Estimated by a model fitted to DFT

monoclinic HfO2, La_Hf-Be_i pair by ML-predicted HSE06 => defect-pair binding energy for La_Hf(-1) + Be_i(+2) → La_Hf–Be_i(+1) 0.7 eV